Calculated results with some random noise added

gallium mononitride, C_N–C_N
functional: approximate DFT-HSE06
remark: C_N–C_N(+4) may not be converged; the host may rearrange around C_N–C_N(+4)
trap level E_t − E_v (4+/2+): 0.33 eV

baddeleyite-type hafnium(IV) oxide, F_O–Mg_Hf
functional: approximate DFT-HSE06
remark: the host may rearrange around F_O–Mg_Hf(+1)
trap level E_t − E_v (+/-): 1.08 eV

monoclinic zirconium(IV) oxide (space group #14), Al_Zr–Ge_Zr
functional: approximate DFT-HSE06
trap level E_t − E_v (-/3-): 3.89 eV

beta-trisilicon tetranitride, Hf_Si–O_N
functional: approximate DFT-HSE06
remark: the host may rearrange around Hf_Si–O_N(-1)
trap level E_t − E_v (-/3-): 4.12 eV

HfZrO4 (space group Pc), C on O's site next to Sc on Hf's site, an ordered alloy
functional: approximate DFT-HSE06
remark: the host may rearrange around C_O–Sc_Hf(+3)
trap level E_t − E_v (3+/2+): 3.38 eV

diamond cubic Si (space group Fd-3m), Al on Si's site next to interstitial Fe
functional: approximate DFT-HSE06
remark: at or just beyond a band edge in HSE06
trap level E_t − E_v (0/-): 1.31 eV

monoclinic gallium sesquioxide, Fe_Ga–Li_i
functional: approximate DFT-HSE06
trap level E_t − E_v (2+/+): 0.75 eV